Mg5TeSe4 in P3m1
functional: ML-r2SCAN+rVV10 and r2SCAN
polaron mass for electrons: 0.27 mₑ

glassy Si₂₂.₅Zr₆.₈La₆.₄O₅₆.₆N₇.₇
functional: ML-r2SCAN with HSE06's shift
remark: a learned potential made the glass; this method failed a lab check
index of refraction (n) for 633 nm light: 1.80